Ra2BN2F (P2_1/c)
functional: ML-r²SCAN
static dielectric constant κ: 13.6

Sr2Tm3O7 (strontium thulium oxide) (P-1)
functional: ML-r²SCAN
static dielectric constant κ: 15.3

InAsO4 (C2221)
functional: ML-r²SCAN
static dielectric constant κ: 7.3

SrWON2 (Pmc2_1)
functional: ML-r²SCAN
static dielectric constant κ: 41.0

LaZr2ScO7 (lanthanum zirconium scandium oxide) (P-1)
functional: ML-r2SCAN0
static dielectric constant κ: 22.7

Sr2Mg6V5O16 (strontium magnesium vanadium oxide) (P-1)
functional: ML-r2SCAN+U and HSE06
static dielectric constant κ: 20.0

Zn2HfO4 (Pbca)
functional: ML-r²SCAN
static dielectric constant κ: 19.4

Ca9Zr9In2Fe4O36 (Ia-3d)
functional: ML-r2SCANh
static dielectric constant κ: 19.7

Pb2(PO4)Br (Ama2)
functional: ML-r²SCAN
static dielectric constant κ: 28.6

barium fluoride (BaF2) (Fm-3m)
functional: ML-r²SCAN
static dielectric constant κ: 7.1

Li5Ta3O10 (lithium tantalum oxide) (P-1)
functional: ML-r²SCAN
static dielectric constant κ: 22.3

CuFeMo2O8 (copper iron molybdenum oxide) (C2/c)
functional: ML-r2SCAN+U and HSE06
static dielectric constant κ: 14.5

MgBeSe2 (magnesium beryllium selenide) (Cm)
functional: ML-r²SCAN
static dielectric constant κ: 7.5

CsCuZnTe2 (cesium copper zinc telluride) (I-4m2)
functional: ML-r²SCAN
static dielectric constant κ: 11.1

C6H12Cl2PbSe2 (Cmc2_1)
functional: ML-r2SCAN and r2SCAN+rVV10
static dielectric constant κ: 8.1

HfGe7O16 (Immm)
functional: ML-HSE06
static dielectric constant κ: 16.3